A fitted model's guesses for possibly hypothetical materials:

CsNb(AsO4)2 (space group C2/m) | ML-r²SCAN | electronic permittivity: 3.1
VScSbF6 (space group P3, #143) | ML-HSE06 | electronic permittivity: 3.0
CdGa2Se4 (space group I-4) | ML-HSE06 | electronic permittivity: 6.3
Mg4Se3Te (space group R3m, #160) | ML-r²SCAN and r²SCAN+rVV10 | electronic permittivity: 4.5
Cr2O3 (space group C2/m, #12) | ML-HSE06 | electronic permittivity: 5.1
ZnCdPrKS4 (space group P3m1, #156) | ML-HSE06 | electronic permittivity: 4.8
In3Sc3AsP5 (space group P1, #1) | ML-r²SCAN | electronic permittivity by r2SCAN: 11
CuCd2InS4 (space group Pmn21) | ML-r²SCAN | electronic permittivity by r2SCAN: 6.9
AgGeF6 (space group Fm-3m, #225) | ML-r²SCAN | electronic permittivity: 2.7
(PoO2)2(La2O4)(OH)2·2H2O (space group P-1, #2) | ML-HSE06 | electronic permittivity: 3.5
Ti3Li3RbCs2O9 (space group P-1, #2) | ML-HSE06 | electronic permittivity: 2.9
C2H6N6O2 (space group Cc, #9) | ML-HSE06 | electronic permittivity: 2.7
Zn2Nd2O5 (space group Pbam, #55) | ML-HSE06 | electronic permittivity: 4.3
NbCsO3 (space group P-421c, #114) | ML-r²SCAN | electronic permittivity by r2SCAN: 3.4
PdZn3MgRb2S6 (space group P-1, #2) | ML-HSE06 | electronic permittivity: 4.5
LiAgPa2S6 (space group R3) | ML-r²SCAN | electronic permittivity: 9
LiSr2(CN2)I3 (space group Fd-3m) | ML-r²SCAN | electronic permittivity: 3.7
Fr3B3TeSe4S (space group P-1) | ML-r²SCAN | electronic permittivity by r2SCAN: 3.9
Y2NF3 (space group C2/m, #12) | ML-r²SCAN | electronic permittivity: 3.5
Ca2BaLi4Si2N6 (space group C2/m, #12) | ML-r²SCAN | electronic permittivity by r2SCAN: 4.8
FeNaCs2Cl6 (space group Fm-3m, #225) | ML-r²SCAN+U and HSE06 | electronic permittivity: 3.0
LuTeF (space group R-3m, #166) | ML-r²SCAN | electronic permittivity: 6.2
Na3Bi3B4O12 (space group P63mc, #186) | ML-r²SCAN | electronic permittivity: 3.6
C15H16FeO2 (space group P21, #4) | ML-HSE06 | electronic permittivity: 2.8